Surrogate-model predictions

[ML-predicted r2SCAN+rVV10] R32 Ni3S2(10-11) on P4/nmm PrOCl(001) (remark: this method failed a lab check: work of separation): work per unit area to separate the interface into two free surfaces = 0.7 J/m2
[ML-predicted r2SCAN+rVV10] P6/mmm ThIr5(10-10) on Pnma TiSi(001): work per unit area to separate the interface into two free surfaces = 4.3 J/m2